Estimates, from a fitted model

Columns: ML-estimated bandgap [electron-volts]; ML-estimated bulk modulus [GPa]; ML-estimated energy of formation [eV per atom]; ML-estimated Debye temperature [K]
InCuSe1.58S0.42 | 1.08 59 -0.53 228
ordered S0.5Se1.5W | 1.76 54 -0.70 240
Ba1 Cl4 Cs2 | 7.67 19.4 -2.6 165
Li1 Nb1 O7 S2 | 3.68 30.0 -1.9 358
Cd2 O4 Ti1 | 3.38 144 -2.2 373
As1 Cs3 Nb2 Te11 | 0.73 16.9 -0.58 132
Sn0.04Eu0.96Se | 2.04 51 -2.3 225
Mo0.1Ti0.9S2 | 0.59 48.4 -1.4 332